compound  space group  system  functional  remark  result
Cd₃Sr₂O₄Cl₂  I4/mmm, #139  (110) slab, from the bulk band edges  ML-HSE06  -  E_vac − E_VBM 5.52 eV
Li(110) deposited on ZrO₂(1̄11) (baddeleyite type)  -  -  ML-r2SCAN+rVV10  this method failed a lab check  W_sep 1.30 J m⁻²
WFe14Si  Cmmm  -  ML-r2SCAN  -  plasma frequency 3.40 eV
Cd₄OS₃  P3m1, #156  (011̄1) slab  ML-r2SCAN  -  E_vac − E_VBM 6.11 eV